Estimated by a model fitted to DFT

ML-r2SCAN+rVV10 run on CuAu(101) on a BaGeO3(001) substrate (remark: this method failed a lab check: work of separation) finished: interface separation energy = 0.88 J m⁻²
ML-r2SCAN+rVV10 run on Al(110) on a CaHI(001) substrate (remark: this method failed a lab check: work of separation) finished: interface separation energy = 0.24 J m⁻²
ML-r2SCAN+rVV10 run on PdF4(010) on a cubic HfO2(111) substrate finished: interface separation energy = 1.29 J m⁻²
ML-r2SCAN+rVV10 run on TaP(101) on a WC(10-10) substrate finished: interface separation energy = 3.32 J m⁻²
ML-r2SCAN+rVV10 run on NiGe(001) on an InTaO4(010) substrate (remark: this method failed a lab check: work of separation) finished: interface separation energy = 1.19 J m⁻²
ML-r2SCAN+rVV10 run on Bi2GeTe4(0001) on a RbSmO2(0001) substrate finished: interface separation energy = 0.31 J m⁻²
ML-r2SCAN+rVV10 run on BiO2(11-1) on a CaO(100) substrate finished: interface separation energy = 0.84 J m⁻²
ML-r2SCAN+rVV10 run on Ni2B(211) on a TbN(100) substrate (remark: this method failed a lab check: work of separation) finished: interface separation energy = 2.45 J m⁻²
ML-r2SCAN+rVV10 run on In(101) on an Ir(110) substrate finished: interface separation energy = 3.71 J m⁻²
ML-r2SCAN+rVV10 run on TiAl(101)/FeB-structured HfSi(111) interface (remark: this method has passed no lab check, and failed one on pairs that react) finished: work of interfacial separation per unit area = 3.08 J m⁻²
ML-r2SCAN+rVV10 run on LaZn5(0001) on a W5Si3(101) substrate finished: interface separation energy = 3.6 J m⁻²
ML-r2SCAN+rVV10 run on Lu(10-11) on an Yb(111) substrate finished: interface separation energy = 2 J m⁻²
ML-r2SCAN+rVV10 run on Cd(0001)/ZrO2(001) (tetragonal zirconia type) interface (remark: this method failed a lab check: a work of adhesion's change between two substrates) finished: work of interfacial separation per unit area = 0.55 J m⁻²
ML-r2SCAN+rVV10 run on Pm-3m CoGa(110) on Immm RbO(011) (remark: this method failed a lab check: work of separation) finished: interface separation energy = 0.53 J m⁻²
ML-r2SCAN+rVV10 run on Pbam Bi2Al4O9(010) on P21/m ZrSe3(001) finished: interface separation energy = 0.19 J m⁻²
ML-r2SCAN+rVV10 run on TiB(001) on a Lu(0001) substrate finished: interface separation energy = 4.13 J m⁻²
ML-r2SCAN+rVV10 run on Pt(110) on a Ti2N(110) substrate finished: interface separation energy = 6.75 J m⁻²
ML-r2SCAN+rVV10 run on Ta2Se(001) on a TiGa3(001) substrate finished: interface separation energy = 1.13 J m⁻²
ML-r2SCAN+rVV10 run on SrHg(111) on a La4Ti3O12(0001) substrate (remark: this method failed a lab check: work of separation) finished: interface separation energy = 1.63 J m⁻²
ML-r2SCAN+rVV10 run on La10Si8O3(10-10) on a K2Se(111) substrate (remark: this method failed a lab check: work of separation) finished: interface separation energy = 0.6 J m⁻²
ML-r2SCAN+rVV10 run on Fm-3m Pd(111) on P4/mmm FePd(001) finished: interface separation energy = 4.49 J m⁻²
ML-r2SCAN+rVV10 run on LaRh(001) on a P2O5(100) substrate (remark: this method failed a lab check: work of separation) finished: interface separation energy = 0.68 J m⁻²
ML-r2SCAN+rVV10 run on I4/mcm Nb5Ge3(110) on P-3m1 MgBe2N2(0001) (remark: this method failed a lab check: work of separation) finished: interface separation energy = 2.11 J m⁻²
ML-r2SCAN+rVV10 run on Pnma NiGe(001) on I4/mcm Nb5Si3(110) finished: interface separation energy = 3.63 J m⁻²